Values estimated by a neural network for real and hypothetical materials:

With ML-HSE06+SOC, we obtain for In0.375Al0.0625Ga0.5625As/InAs0.1875P0.8125 on Al0.375Ga0.625P(001) (remark: this method failed a lab check) a barrier height for electrons going from In0.375Al0.0625Ga0.5625As to InAs0.1875P0.8125 of -0.16 eV.

With ML-HSE06+SOC, we obtain for In0.9375Al0.0625As0.1875P0.8125/AlSb on InAs0.625P0.375(001) (remark: this method failed a lab check) a barrier height for electrons going from In0.9375Al0.0625As0.1875P0.8125 to AlSb of 0.81 eV.

With ML-HSE06+SOC, we obtain for InP/ZnSe on GaAs(110) (remark: this method failed a lab check) a barrier height for electrons going from InP to ZnSe of 0.24 eV.

Calculations on In0.6875Al0.3125P/GaAs0.3125Sb0.6875 on In0.375Ga0.625As(001) with ML-HSE06+SOC (remark: this method failed a lab check) yield a barrier height for electrons going from In0.6875Al0.3125P to GaAs0.3125Sb0.6875 of -0.09 eV.

With ML-HSE06+SOC, we obtain for In0.75Ga0.25As/Hg0.5625Zn0.4375S on GaAs(001) (remark: this method failed a lab check) a barrier height for electrons going from In0.75Ga0.25As to Hg0.5625Zn0.4375S of -0.25 eV.

Calculations on Si0.90625Sn0.09375/GaAs0.6875Sb0.3125 on AlAs(001) with ML-HSE06+SOC (remark: this method failed a lab check) yield a barrier height for electrons going from Si0.90625Sn0.09375 to GaAs0.6875Sb0.3125 of 0.45 eV.

Calculations on Si0.125Ge0.875/Si0.3125Ge0.6875 on Si0.625Ge0.375(110) with ML-HSE06+SOC (remark: this method failed a lab check) yield a barrier height for electrons going from Si0.125Ge0.875 to Si0.3125Ge0.6875 of -0.03 eV.

With ML-HSE06+SOC, we obtain for In0.25Al0.75Sb/In0.1875Al0.25Ga0.5625As0.3125Sb0.6875 on GaSb(001) (remark: this method failed a lab check) a barrier height for electrons going from In0.25Al0.75Sb to In0.1875Al0.25Ga0.5625As0.3125Sb0.6875 of -0.58 eV.

With ML-HSE06+SOC, we obtain for In0.5625Al0.4375As0.6875P0.3125/Zn0.8125Mg0.1875Se0.8125Te0.1875 on In0.25Al0.75As(001) (remark: this method failed a lab check) a barrier height for electrons going from In0.5625Al0.4375As0.6875P0.3125 to Zn0.8125Mg0.1875Se0.8125Te0.1875 of 0.04 eV.

Calculations on ZnSe0.6875Te0.3125/In0.625Ga0.375P on InP(001) with ML-HSE06+SOC (remark: this method failed a lab check) yield a barrier height for electrons going from ZnSe0.6875Te0.3125 to In0.625Ga0.375P of -0.30 eV.

With ML-HSE06+SOC, we obtain for In0.25Al0.6875Ga0.0625As/In0.1875Ga0.8125Sb on In0.6875Ga0.3125As(001) (remark: this method failed a lab check) a barrier height for electrons going from In0.25Al0.6875Ga0.0625As to In0.1875Ga0.8125Sb of 0.04 eV.

With ML-HSE06+SOC, we obtain for InAs/In0.6875Ga0.3125P0.6875Sb0.3125 on InP(110) (remark: this method failed a lab check) a barrier height for electrons going from InAs to In0.6875Ga0.3125P0.6875Sb0.3125 of 0.47 eV.

Calculations on In0.9375Al0.0625As0.875Sb0.125/InP on InP(001) with ML-HSE06+SOC (remark: this method failed a lab check) yield a barrier height for electrons going from In0.9375Al0.0625As0.875Sb0.125 to InP of 0.38 eV.

With ML-HSE06+SOC, we obtain for ZnO/In0.0625Al0.9375N on In0.125Al0.875N(0001) (remark: this method failed a lab check) a barrier height for electrons going from ZnO to In0.0625Al0.9375N of 1.40 eV.

Calculations on In0.3125Ga0.6875As/In0.3125Al0.6875As0.8125Sb0.1875 on InAs(001) with ML-HSE06+SOC (remark: this method failed a lab check) yield a barrier height for electrons going from In0.3125Ga0.6875As to In0.3125Al0.6875As0.8125Sb0.1875 of 0.78 eV.

With ML-HSE06+SOC, we obtain for ZnS0.5625Te0.4375/MgS0.875Se0.0625Te0.0625 on GaAs(001) (remark: this method failed a lab check) a barrier height for electrons going from ZnS0.5625Te0.4375 to MgS0.875Se0.0625Te0.0625 of 0.15 eV.

With ML-HSE06+SOC, we obtain for GaAs0.25Sb0.75/In0.0625Ga0.9375As0.0625Sb0.9375 on InP(001) (remark: this method failed a lab check) a barrier height for electrons going from GaAs0.25Sb0.75 to In0.0625Ga0.9375As0.0625Sb0.9375 of 0.14 eV.

Calculations on Al0.25Ga0.75P/AlP on GaAs0.9375Sb0.0625(001) with ML-HSE06+SOC (remark: this method failed a lab check) yield a barrier height for electrons going from Al0.25Ga0.75P to AlP of -0.27 eV.

Calculations on GaAs/In0.0625Al0.9375P on GaAs(110) with ML-HSE06+SOC (remark: this method failed a lab check) yield a barrier height for electrons going from GaAs to In0.0625Al0.9375P of -0.14 eV.

With ML-HSE06+SOC, we obtain for Al0.8125Ga0.1875As0.5Sb0.5/GaP0.125Sb0.875 on ZnS0.375Te0.625(110) (remark: this method failed a lab check) a barrier height for electrons going from Al0.8125Ga0.1875As0.5Sb0.5 to GaP0.125Sb0.875 of -0.09 eV.

With ML-HSE06+SOC, we obtain for In0.1875Ga0.8125As/Si0.03125Ge0.96875 on Al0.4375Ga0.5625As0.625Sb0.375(110) (remark: this method failed a lab check) a barrier height for electrons going from In0.1875Ga0.8125As to Si0.03125Ge0.96875 of 0.02 eV.

Calculations on In0.3125Ga0.6875As0.1875Sb0.8125/CdSe0.8125Te0.1875 on In0.875Al0.125As(001) with ML-HSE06+SOC (remark: this method failed a lab check) yield a barrier height for electrons going from In0.3125Ga0.6875As0.1875Sb0.8125 to CdSe0.8125Te0.1875 of -0.34 eV.

With ML-HSE06+SOC, we obtain for In0.3125Ga0.6875As0.4375Sb0.5625/GaP on GaSb(001) (remark: this method failed a lab check) a barrier height for electrons going from In0.3125Ga0.6875As0.4375Sb0.5625 to GaP of -0.09 eV.

Calculations on Al0.9375Ga0.0625Sb/AlAs0.1875Sb0.8125 on GaSb(001) with ML-HSE06+SOC (remark: this method failed a lab check) yield a barrier height for electrons going from Al0.9375Ga0.0625Sb to AlAs0.1875Sb0.8125 of -0.10 eV.